Estimated by a model fitted to DFT

LuPd(110) [Pm-3m] on a SrCaSi(001) [Pnma] substrate / ML-estimated r²SCAN+rVV10 (remark: this method failed a lab check: work of separation) / work of separation W_sep: 1.4 J/m²
Fm-3m K2S(110) on F-43m ScPdSb(110) / ML-estimated r²SCAN+rVV10 / work of separation W_sep: 0.84 J/m²
TlF(100) [Pbcm] on a GdScO3(100) [Pnma] substrate / ML-estimated r²SCAN+rVV10 / work of separation W_sep: 0.61 J/m²
Mo2C(010) [Pbcn] on a CaSb2O6(10-11) [P-31m] substrate / ML-estimated r²SCAN+rVV10 (remark: this method failed a lab check: work of separation) / work of separation W_sep: 3.05 J/m²
LaCd(110) [Pm-3m] on a Sb2S3(100) [Pnma] substrate / ML-estimated r²SCAN+rVV10 (remark: this method failed a lab check: work of separation) / work of separation W_sep: 1.62 J/m²
ZnO(11-20) [P63mc] on a Na2O(110) [Fm-3m] substrate / ML-estimated r²SCAN+rVV10 / work of separation W_sep: 1.1 J/m²
Pd(111) [Fm-3m] on a Nb3Al2C(110) [P4132] substrate / ML-estimated r²SCAN+rVV10 / work of separation W_sep: 4.62 J/m²
SnTe(100) [Fm-3m] on a BeO(11-20) [P63mc] substrate / ML-estimated r²SCAN+rVV10 / work of separation W_sep: 0.31 J/m²
YPt2(110) [Fd-3m] on a WSi2(101) [I4/mmm] substrate / ML-estimated r²SCAN+rVV10 / work of separation W_sep: 3.44 J/m²
Pm-3m RuAl(100) on Fm-3m BaS(100) / ML-estimated r²SCAN+rVV10 (remark: this method failed a lab check: work of separation) / work of separation W_sep: 1.81 J/m²
TbAs(100) [Fm-3m] on a VB(010) [Cmcm] substrate / ML-estimated r²SCAN+rVV10 / work of separation W_sep: 2.99 J/m²
Ti3O(10-10) [P-31c] on a Nb(110) [Im-3m] substrate / ML-estimated r²SCAN+rVV10 / work of separation W_sep: 3.7 J/m²
Fm-3m Pt(111) on I4/mmm Ca4Sb2O(001) / ML-estimated r²SCAN+rVV10 (remark: this method failed a lab check: work of separation) / work of separation W_sep: 2.05 J/m²
Hf3Ge2(110) [P4/mbm] on a SiO2(10-10) [P3221] substrate / ML-estimated r²SCAN+rVV10 (remark: this method failed a lab check: work of separation) / work of separation W_sep: 3.19 J/m²
Pm-3m TiRu(110) on Fd-3m YRh2(110) / ML-estimated r²SCAN+rVV10 / work of separation W_sep: 4.16 J/m²
RuAl(110) [Pm-3m] on a ScNi2(111) [Fd-3m] substrate / ML-estimated r²SCAN+rVV10 / work of separation W_sep: 4.24 J/m²